Approximate values from a learned model for known or invented materials:

crystal  symmetry  case  theory  ionization energy [eV]
C3H8ON2  Fdd2  (110) surface, from the bulk band edges  ML-hybrid DFT (HSE06)  6.5
Lu2Si2O7  P43212  (100) surface, from the bulk band edges  ML-hybrid DFT (HSE06)  9.2
Sc2Ti2O7  C2/m  (10-1) surface, from the bulk band edges  ML-DFT (r2SCAN)  7.7
LiMg2GaTe4  I-42m  (001) surface plane, from the bulk band edges  ML-hybrid DFT (HSE06)  6.8
In2Si2Te7  C2/m  (001) surface plane, from the bulk band edges  ML-DFT (r2SCAN)  5.3
ZnS2  Pa-3  (100) surface, from the bulk band edges  ML-hybrid DFT (HSE06)  5.6
C16H18N2O3  P21  (10-1) surface plane, from the bulk band edges  ML-hybrid DFT (HSE06)  5.9
NaSc2CuS4  Cmcm  (170) surface plane, from the bulk band edges  ML-hybrid DFT (HSE06)  5.3